Surrogate-model predictions

Crystal, Method, Ideal work of separation [J/m^2]
R-3c Zr3O(11-23) on R-3m HgIn(10-14), ML-predicted r²SCAN+rVV10, 2.43